Estimated by a model fitted to DFT

At the estimated r2SCAN+rVV10 level, an α-Ga (001)/cubic Pd13Te3 (111) stack shows a work of interfacial separation of 3.24 J m-2.